Machine-learning estimates, not calculations

Pm-3m HoRh(100) on I4/m Ti4O5(001) / ML-estimated r2SCAN+rVV10 / work of separation W$_{sep}$: 2.96 J/m²
P21/m HfTe3(001) on R-3m PtCoO2(0001) / ML-estimated r2SCAN+rVV10 / work of separation W$_{sep}$: 2.91 J/m²
Pm-3m TbMg(111) on Fd-3m Pd13Te3(111) / ML-estimated r2SCAN+rVV10 / work of separation W$_{sep}$: 3.91 J/m²
bcc Nb(110) on orthorhombic BaCl$_2$(001) / ML-estimated r2SCAN+rVV10 (remark: this method failed a lab check: work of separation) / work of separation W$_{sep}$: 0.7 J/m²
hexagonal LaGa$_2$(0001) on cubic ZnS(111)B / ML-estimated r2SCAN+rVV10 (remark: this method failed a lab check: work of separation) / work of separation W$_{sep}$: 2.14 J/m²
Fm-3m InTe(111) on P-3m1 BaMg2As2(0001) / ML-estimated r2SCAN+rVV10 (remark: this method failed a lab check: work of separation) / work of separation W$_{sep}$: 0.68 J/m²
Pmmn Ag3Sn(100) on Fd-3m YRh2(111) / ML-estimated r2SCAN+rVV10 / work of separation W$_{sep}$: 2.62 J/m²
hexagonal LaCu$_2$(10$\bar{1}$1) on α-GaGeTe(0001) / ML-estimated r2SCAN+rVV10 (remark: this method failed a lab check: work of separation) / work of separation W$_{sep}$: 0.73 J/m²
C15 NdPt$_2$(110) on tetragonal Cu$_2$S(100) / ML-estimated r2SCAN+rVV10 (remark: this method failed a lab check: work of separation) / work of separation W$_{sep}$: 1.96 J/m²
TaN(10$\bar{1}$0) (P$\bar{6}$m2) on fcc Ac(111) / ML-estimated r2SCAN+rVV10 / work of separation W$_{sep}$: 2.49 J/m²
Na(110) on MgO(001) (rock salt structure) / ML-estimated r2SCAN+rVV10 (remark: this method failed a lab check: a work of adhesion's change between two substrates) / work of separation W$_{sep}$: 0.21 J/m²
Cmcm SrSn(001) on P63/mmc Ti2AlC(0001) / ML-estimated r2SCAN+rVV10 / work of separation W$_{sep}$: 2.06 J/m²
hexagonal MoN(11$\bar{2}$0) on orthorhombic PtF$_4$(100) / ML-estimated r2SCAN+rVV10 (remark: this method failed a lab check: work of separation) / work of separation W$_{sep}$: 3.67 J/m²
TiSi$_2$(010) (Cmcm) on A15 Nb$_3$Au(100) / ML-estimated r2SCAN+rVV10 / work of separation W$_{sep}$: 4.63 J/m²
cubic C(110) on orthorhombic ZnGeN$_2$(010) / ML-estimated r2SCAN+rVV10 / work of separation W$_{sep}$: 2.42 J/m²
tetragonal ZrH$_2$(101) on CsCl-type HoHg(111) / ML-estimated r2SCAN+rVV10 / work of separation W$_{sep}$: 1.95 J/m²
orthorhombic SrSnO$_3$(001) on tetragonal AlInP$_2$(112) [zincblende (110)] / ML-estimated r2SCAN+rVV10 / work of separation W$_{sep}$: 1.77 J/m²
orthorhombic Y$_4$C$_5$(010) on zircon-type YVO$_4$(100) / ML-estimated r2SCAN+rVV10 (remark: this method failed a lab check: work of separation) / work of separation W$_{sep}$: 2.26 J/m²
Mn5Si3-type Y$_5$Si$_3$(0001) on cubic InP(111)A / ML-estimated r2SCAN+rVV10 (remark: this method failed a lab check: work of separation) / work of separation W$_{sep}$: 2.38 J/m²
fluorite-type NiSi$_2$(110) on c-BN(110) / ML-estimated r2SCAN+rVV10 (remark: this method failed a lab check: work of separation) / work of separation W$_{sep}$: 0.96 J/m²
Zn(0001) on TiAl-ended Ti3AlN(001) (antiperovskite structure) / ML-estimated r2SCAN+rVV10 (remark: this method has passed no lab check, and failed one on pairs that react) / work of separation W$_{sep}$: 2.1 J/m²
Zr(0001) on PbWO4(001) (scheelite structure) / ML-estimated r2SCAN+rVV10 (remark: this method failed a lab check: a work of adhesion's change between two substrates) / work of separation W$_{sep}$: 2.49 J/m²
zinc-blende AlSb(111)A on rhombohedral RbTbSe$_2$(0001) / ML-estimated r2SCAN+rVV10 / work of separation W$_{sep}$: 0.33 J/m²
monoclinic NbAs$_2$(20$\bar{1}$) on tetragonal Ti$_5$Si$_4$(101) / ML-estimated r2SCAN+rVV10 / work of separation W$_{sep}$: 2.78 J/m²
L12 ScRh$_3$(100) on kesterite Cu$_2$ZnSnS$_4$(100) / ML-estimated r2SCAN+rVV10 (remark: this method failed a lab check: work of separation) / work of separation W$_{sep}$: 2.86 J/m²
P4/mmm FePd(101) on I41md NbAs(001) / ML-estimated r2SCAN+rVV10 / work of separation W$_{sep}$: 3.84 J/m²
tetragonal Ti$_5$Se$_4$(110) on orthorhombic Cu$_3$Sn(021) / ML-estimated r2SCAN+rVV10 / work of separation W$_{sep}$: 1.15 J/m²
rock-salt KH(110) on tetragonal ZnGeP$_2$(101) / ML-estimated r2SCAN+rVV10 / work of separation W$_{sep}$: 1.13 J/m²
cubic HfC(100) on orthorhombic GeS(100) / ML-estimated r2SCAN+rVV10 (remark: this method failed a lab check: work of separation) / work of separation W$_{sep}$: 0.77 J/m²
I4/mcm W2B(101) on I41/amd YSi2(001) / ML-estimated r2SCAN+rVV10 / work of separation W$_{sep}$: 4.23 J/m²
hexagonal TiSe(10$\bar{1}$0) on cubic Laves phase PrPt$_2$(111) / ML-estimated r2SCAN+rVV10 / work of separation W$_{sep}$: 1.91 J/m²
R-3m KErTe2(10-11) on Fm-3m CaSe(100) / ML-estimated r2SCAN+rVV10 / work of separation W$_{sep}$: 0.3 J/m²